Estimated by a model fitted to DFT

compound; symmetry; system; method; binding energy (positive if they attract) (between neutral defects) [eV]
orthorhombic HfO₂; Pca2₁, No. 29; lutetium–tellurium complex (Lu(Hf)–Te(O)); surrogate HSE; 1.65